# Predictions of a model fitted to DFT (not first-principles results)

MnTi$_{4}$N$_{4}$ (I4/m), (101) surface / ML-r2SCAN / work function: 3.12 eV
Ba$_{2}$ZnSb$_{2}$ (Pmmn), (001) surface / ML-r²SCAN+rVV10 / work function: 2.67 eV